ML estimates for known or invented materials (not simulated directly)

| crystal | theory | remark | separation work [J/m²] |
|---|---|---|---|
| hexagonal V2AlC(0001) on top of hexagonal YCu5(0001) | ML-r2SCAN+rVV10 | this method failed a lab check | 4.29 |